Surrogate-model predictions

According to ML-r2SCAN+rVV10, Fm-3m DyH2(111) on Fm-3m Cs2GeF6(111) (remark: this method failed a lab check: work of separation) has a separation work of 0.3 J m-2.
At the ML-r2SCAN+rVV10 level, Hf (10-10) (P63/mmc) with a Nb4N5 (001) (I4/m) overlayer shows a separation work of 4.35 J m-2.
At the ML-r2SCAN+rVV10 level, BaCO3 (100) (Pnma) with an Ir3Si (101) (I4/mcm) overlayer (remark: this method failed a lab check: work of separation) shows a separation work of 0.89 J m-2.
At the ML-r2SCAN+rVV10 level, Fe (110)/orthorhombic perovskite-type YAlO3 (010) (remark: this method failed a lab check: a work of adhesion's change between two substrates) shows an ideal work of separation (W_sep) of 2.34 J m-2.
According to ML-r2SCAN+rVV10, Im-3m Ta(110) on P63mc CdSe(10-10) (remark: this method failed a lab check: work of separation) has a separation work of 1.93 J m-2.
At the ML-r2SCAN+rVV10 level, IrF3 (01-12) (R-3c) with a Hf3Te2 (001) (I4/mmm) overlayer (remark: this method failed a lab check: work of separation) shows a separation work of 0.63 J m-2.
At the ML-r2SCAN+rVV10 level, CdSe (110) (F-43m) with a HgIn (01-12) (R-3m) overlayer (remark: this method failed a lab check: work of separation) shows a separation work of 0.58 J m-2.
At the ML-r2SCAN+rVV10 level, Pt3Si (10-1) (C2/m) with a Co2MnGe (110) (Fm-3m) overlayer shows a separation work of 3.44 J m-2.